Surrogate-model predictions

Task: estimate the surrogate HSE06 result for a N_O substitution beside a Fe_Al substitution in alpha-Al2O3 in R-3c (remark: shallow levels aren't counted).
Answer: location of ε(+3/+2) above the valence band edge 0.92 eV

Q: What does ML-estimated r2SCAN give for Hf on interstitial sites in the +2 charge state in bixbyite In2O3?
A: The migration barrier is 1.87 eV.

Q: What does ML-r2SCAN give for the +2 state of diffusing Nb interstitials in GaAs (zinc-blende)?
A: The migration barrier is 1.85 eV.

Q: What does ML-HSE06 give for F on O's site next to interstitial Na in bixbyite Y2O3 (remark: shallow levels aren't counted)?
A: The (0/-1) level measured from the valence band maximum is 5.62 eV.

Task: estimate the surrogate HSE06 result for the Sn_Al substitutional defect immediately neighbouring a vacant Al site in wurtzite AlN.
Answer: binding energy of the complex formed via Sn_Al(+1) + v_Al(0) → Sn_Al–v_Al(+1) 0.37 eV

Q: What does estimated HSE06 give for a nearest-neighbor pair of P replacing a Si atom and Ga in place of one Si atom in β-Si3N4?
A: The binding energy of the neutral pair is 4.95 eV.

Q: What does estimated HSE06 give for B on Ti's site next to interstitial F in rutile TiO2?
A: The neutral-state association energy is 1.07 eV.

Q: What does surrogate HSE06 give for Li on Ga's site next to Sb on Ga's site in wurtzite GaN (remark: shallow levels aren't counted)?
A: The +1/0 ionization level above the VBM is 0.49 eV.

Task: estimate the estimated HSE06 result for Cd at a Ga site paired with a Ti_Ga substitution in monoclinic Ga2O3.
Answer: energy gain upon Cd_Ga(-1) + Ti_Ga(+1) → Cd_Ga–Ti_Ga(0) 0.62 eV

Task: estimate the ML-estimated r2SCAN result for diffusing Au interstitials with charge -1 in GaP in F-43m (zinc-blende).
Answer: migration barrier 0.68 eV

Q: What does surrogate HSE06 give for Cl occupying one Si site adjacent to S occupying one Si site in c-Si (remark: shallow levels aren't counted)?
A: The transition level above valence band (+2/+1) is 0.56 eV.

Q: What does estimated HSE06 give for a chromium interstitial beside hafnium substituting for zirconium in monoclinic ZrO2 in P21/c (remark: shallow levels aren't counted)?
A: The charge transition level (0/-1) below the conduction band minimum is 0.43 eV.

Q: What does ML-estimated r2SCAN give for vacancy-mediated Mn diffusion in HfO2 in P21/c (monoclinic, on Hf's site, paired with a vacancy of Hf, charge -3)?
A: The energy barrier for diffusion (excluding formation) is 2.97 eV.

Q: What does ML-estimated r2SCAN give for N substituting C and migrating via a C vacancy in charge state +1 in SiC in P63mc (4H)?
A: The migration barrier is 4.08 eV.

Task: estimate the ML-predicted r2SCAN result for Sb_int in the +2 charge state in germanium.
Answer: long-range migration barrier 1.19 eV

Q: What does ML-estimated HSE06 give for a nearest-neighbor pair of a nitrogen atom at an interstitial site and substitutional tellurium on the sulfur sublattice in sphalerite (ZnS)?
A: The binding energy (positive if they attract) (Fermi level at mid-gap) is 0.09 eV.

Q: What does ML-estimated HSE06 give for interstitial Cl next to interstitial Zn in wurtzite ZnO?
A: The binding energy (positive if they attract) (Cl_i(+1) + Zn_i(+2) → Cl_i–Zn_i(+3)) is -0.78 eV.

Q: What does surrogate HSE06 give for the Sc_Cu substitutional defect immediately neighbouring an empty Cu lattice site in cuprite Cu2O?
A: The complex binding energy, Sc_Cu(+2) + v_Cu(-1) → Sc_Cu–v_Cu(+1) is 1.66 eV.

Q: What does ML-estimated HSE06 give for one Cu atom in an interstitial position and the Ta-on-Sn substitution on neighbouring sites in rutile SnO2 in P42/mnm (remark: shallow levels aren't counted)?
A: The ε(+3/+2) − E_V is 1.1 eV.

Q: What does estimated HSE06 give for the Cd_Hf-Y_Zr complex in HfZrO4 in Pc (an ordered alloy) (remark: shallow levels aren't counted)?
A: The thermodynamic -1/-3 level above the valence band is 1.37 eV.

Q: What does estimated HSE06 give for the nearest-neighbour configuration of O at an interstitial site and Sr at a site normally held by Si in low quartz (SiO2) (remark: shallow levels aren't counted)?
A: The distance of the -2/-4 level below the conduction band is 2.07 eV.

Q: What does estimated HSE06 give for the Sr_Mg substitutional defect immediately neighbouring C at an interstitial site in periclase (MgO) (remark: shallow levels aren't counted)?
A: The ε(+1/0) referenced to the valence band edge is 3.31 eV.

Q: What does ML-estimated HSE06 give for the 1NN complex of substitutional Be on the Si site with an interstitial O atom in SiGe, ordered as zinc blende (the real alloy is random)?
A: The charge-conserving binding energy for Be_Si(-2) + O_i(0) → Be_Si–O_i(-2) is 0.22 eV.

Q: What does ML-HSE06 give for the nearest-neighbour configuration of Sn at a site normally held by B and substitutional C on the B site in h-BN in P63/mmc?
A: The binding energy (positive if they attract) (C_B(+1) + Sn_B(-1) → C_B–Sn_B(0)) is 1.85 eV.

Task: estimate the ML-predicted HSE06 result for C on O's site next to Sc on Ge's site in rutile GeO2.
Answer: binding energy of the 0 complex 0.68 eV

Task: estimate the ML-predicted r2SCAN result for the +1 state of B_i in CaF2 (fluorite-type).
Answer: rate-limiting migration barrier 0.96 eV

Task: estimate the estimated HSE06 result for Mn substituting for Cd in the first coordination shell of a vacancy left by a missing Te atom in cubic CdTe.
Answer: binding energy, neutral complex from neutral partners 0.46 eV

Task: estimate the surrogate HSE06 result for a complex of the Ge_Ga substitutional defect and a single Ca atom replacing Ga at nearest-neighbour separation in zinc-blende GaSb.
Answer: binding energy associated with Ca_Ga(-1) + Ge_Ga(+1) → Ca_Ga–Ge_Ga(0) 0.26 eV

Q: What does ML-predicted HSE06 give for a complex of boron in place of one carbon atom and a scandium atom occupying a carbon site in cubic diamond (C) (remark: shallow levels aren't counted)?
A: The energy of the +1/0 transition below the conduction band bottom is 4.61 eV.

Q: What does ML-predicted HSE06 give for a nearest-neighbor pair of a F atom at an interstitial site and a Si atom occupying a Mo site in 2H-MoS2 in P63/mmc (remark: shallow levels aren't counted)?
A: The transition level below conduction band (-1/-2) is 0.55 eV.